Rough figures, taken from calculations and perturbed at random

[approximate HSE06] silicon, 1NN complex of Ge substituting for Si with the Zn_Si substitutional defect: binding energy (positive if they attract) (Ge_Si(0) + Zn_Si(-2) → Ge_Si–Zn_Si(-2)) = 0.15 eV
[approximate HSE06] β-Si3N4, C on Si's site next to Ti on Si's site: neutral complex dissociation energy = 0.07 eV
[approximate HSE06] monoclinic HfO2, La in place of one Hf atom paired with Y substituting for Hf: association energy for La_Hf(-1) + Y_Hf(-1) → La_Hf–Y_Hf(-2) = -0.35 eV
[approximate HSE06] corundum (Al2O3), Y on Al's site next to Zr on Al's site: pair binding energy at total charge 0 = 0.18 eV
[approximate HSE06] wurtzite ZnO, Al at a Zn site next to a vacant Zn site: defect-pair binding energy for Al_Zn(+1) + v_Zn(-2) → Al_Zn–v_Zn(-1) = 1.44 eV
[approximate HSE06] α-quartz SiO2, substitutional Sn on the Si sublattice beside As on the Si site (remark: the host may rearrange around As_Si–Sn_Si(-1)): binding energy (positive if they attract) (As_Si(-1) + Sn_Si(0) → As_Si–Sn_Si(-1)) = 0.44 eV
[approximate HSE06] wurtzite GaN [P63mc], Cd in place of one Ga atom paired with Mg in place of one Ga atom: binding energy evaluated at the valence band's top = 0.22 eV
[approximate HSE06] HfZrO4 [Pc], Sr in place of one Hf atom beside Mg replacing a Hf atom, an ordered alloy (remark: the host may rearrange around Mg_Hf–Sr_Hf(-2)): pair binding energy (Mg_Hf(-2) + Sr_Hf(0) → Mg_Hf–Sr_Hf(-2)) = 1.07 eV
[approximate HSE06] 4H-SiC, Si vacancy beside a B_Si substitution (remark: B_Si–v_Si can rearrange into a lower defect; v_Si can rearrange into a lower defect): binding energy (positive if they attract) (B_Si(-1) + v_Si(-2) → B_Si–v_Si(-3)) = -0.89 eV
[approximate HSE06] zircon-type HfSiO4, V_O defect adjacent to substitutional Al on the Si site: complex binding energy, Al_Si(-1) + v_O(+1) → Al_Si–v_O(0) = 0.94 eV
[approximate HSE06] zinc-blende InP [F-43m], Sn_In substitutional defect as a nearest neighbour of P occupying one In site: charge-neutral pair binding energy = 0.32 eV
[approximate HSE06] w-AlN, nearest-neighbour pair of substitutional Li on the Al site and the S-on-N substitution: binding energy of the complex formed via Li_Al(0) + S_N(+1) → Li_Al–S_N(+1) = 1.54 eV
[approximate HSE06] bixbyite In2O3 [Ia-3], first-neighbour pair formed by an interstitial H atom and N on the O sublattice: binding energy (positive if they attract) (Fermi level at mid-gap) = 0.18 eV
[approximate HSE06] 2H-MoS2 [P63/mmc], one H atom in an interstitial position directly beside N at a site normally held by S: neutral-state association energy = 3.4 eV
[approximate HSE06] monoclinic Ga2O3, complex of N occupying one O site and Be on the Ga sublattice at nearest-neighbour separation: fixed-charge binding energy for Be_Ga(-1) + N_O(0) → Be_Ga–N_O(-1) = -0.61 eV
[approximate HSE06] hexagonal GeO2, Y_Ge-Y_Ge complex (remark: Y_Ge can rearrange into a lower defect; the host may rearrange around Y_Ge(+2); a lower state of Y_Ge(+2) may be missing): binding energy when E_F lies at the host's own trapped hole's level = -0.73 eV